Estimates, from a fitted model

# ML-estimated ionization potential [eV]; ML-estimated atomic volume [Å^3]; ML-estimated band gap [eV]; ML-estimated shear modulus [GPa]; ML-estimated Debye temperature [K]
Li$_2$TeSn$_3$Se$_3$S$_3$ = 6.1, 26.2, 1.61, 13, 190
CH$_5$N$_2$InBr$_3$ = 6.5, 16.94, 3.02, 6.0, 170
Cmcm Sn$_2$SbS$_{1.48}$Se$_{0.52}$I$_3$ = 5.5, 33.2, 1.54, 11, 150
Te$_3$PPt = 5.2, 27.2, 0.65, 18, 170
CH$_5$N$_2$SnF$_3$ = 7.3, 10.76, 4.46, 7.7, 240
Zn$_{0.98}$Sn$_{1.02}$N$_2$ = 6.0, 13.50, 1.32, 71, 450
Ce$_2$Ga$_3$P$_5$ = 4.9, 21.6, 0.78, 44, 350
Ag2BeGeSe4 (I-4, No. 82) = 6.1, 22.6, 1.97, 20, 220
P-3m1 ZrS$_{0.49}$Se$_{1.51}$ = 6.4, 24.5, 1.25, 25, 230
CPdH$_6$NCl$_3$ = 6.7, 13.06, 2.69, 6.4, 220
rhodium(III) bromide (RhBr$_3$) (R-3) = 6.6, 25.4, 1.50, 14, 170
C2/m Li$_2$NaHfF$_6$ = 4.7, 11.78, 2.77, 28, 370
PdBr$_4$ = 6.8, 28.5, 1.15, 7.2, 130
Cs9RbMn3Cl16 = 6.1, 34.6, 5.28, 8, 160
Ca$_3$La$_4$I$_6$N$_4$ = 5.6, 27.8, 2.76, 19, 190
P2$_1$/c P$_2$H$_{18}$C$_6$BrN = 7.5, 10.33, 5.39, 4.7, 250
NdCs3As2S8 (C2/c, No. 15) = 5.3, 31.1, 2.37, 9, 160
RhTeS$_2$F$_6$ = 7.0, 16.57, 2.35, 12, 210
P2$_1$/c EuI$_{1.6}$Cl$_{0.4}$ = 4.9, 36.6, 3.01, 11, 140
Tl$_3$BiS$_3$ = 5.0, 27.5, 1.44, 8, 120
AsH12C6Se2Br3 = 6.5, 14.01, 2.88, 4.4, 180
ZrS$_{1.02}$Se$_{0.98}$ = 6.5, 23.8, 1.39, 25, 240
P-3m1 Cs$_3$Sb$_2$Cl$_{4.5}$I$_{4.5}$ = 5.9, 39.7, 2.34, 7.1, 130
R-3m CeTlS$_2$ = 4.4, 27.9, 1.90, 22, 200